Surrogate-model predictions

{"compound": "monoclinic HfO2", "system": "nearest-neighbour pair of a single Ta atom replacing Hf and the Nb_Hf substitutional defect", "method": "ML-HSE06", "remark": "shallow levels aren't counted", "0/-1 charge-state transition energy above the VBM [eV]": 4.75}